These calculated values have been blurred a little, so none is exact

[approximate HSE06] HfZrO4 (Pc), Mg substituting for Hf next to Sr at a Hf site, an ordered alloy (remark: the host may rearrange around Mg_Hf–Sr_Hf(+1)): ε(+1/0) measured down from the conduction band edge = 4.97 eV